## Fe75Sc14B11 glass (at.%)
ML-r²SCAN results
remark: a learned potential made the glass
formation energy: 0.03 eV/atom

## Ni62Co14Cu12Ta12 glass (at.%)
ML-r²SCAN results
remark: a learned potential made the glass
formation energy: 0.02 eV/atom

## Ge44As13Te43 glass (at.%)
ML-r2SCAN+rVV10 results
remark: a learned potential made the glass
formation energy: 0.08 eV/atom

## amorphous In78Zn12Si10 oxide
ML-r2SCAN+rVV10 results
remark: a learned potential made the glass
formation energy: -1.90 eV/atom

## In2O3–SnO2–MgO–Ga2O3 glass (38.4 mol% In2O3, 31.9 mol% SnO2, 23.2 mol% MgO, 6.5 mol% Ga2O3)
ML-r2SCAN+rVV10 results
remark: a learned potential made the glass
formation energy: -1.94 eV/atom

## Hf9P46Se45 glass (at.%)
ML-r2SCAN+rVV10 results
remark: a learned potential made the glass
formation energy: -0.22 eV/atom

## Si0.48Al0.43Ta0.09O0.65N0.79 glass
ML-r2SCAN+rVV10 results
remark: a learned potential made the glass
formation energy: -1.99 eV/atom

## Y2O3–SiO2–Al2O3 glass (26.7 mol% Y2O3, 51.9 mol% SiO2, 21.5 mol% Al2O3)
ML-r2SCAN+rVV10 results
remark: a learned potential made the glass
formation energy: -3.38 eV/atom